formula & symmetry & method & remark & highest-frequency Γ mode without LO–TO splitting [cm-1] \\
\hline
SrYMnFeO6 & No. 146 & ML-r2SCAN+U & without LO-TO splitting & 702 \\
HfScCoMn & F-43m & ML-DFT-r2SCAN & without LO-TO splitting & 234 \\
SrLaVMoO6 & No. 4 & ML-DFT-r2SCAN & without LO-TO splitting & 735 \\
KLiO & No. 139 & ML-DFT-r2SCAN & without LO-TO splitting & 604 \\
AgAlO2 & No. 122 & ML-DFT-r2SCAN & without LO-TO splitting & 802 \\
BaAl2O2(As2O7)2 & No. 14 & ML-r2SCAN+U & without LO-TO splitting & 1103 \\
CaPd2Al3 & No. 2 & ML-DFT-r2SCAN & without LO-TO splitting & 364 \\
HfNbO3P & No. 14 & ML-DFT-HSE06 & without LO-TO splitting & 769 \\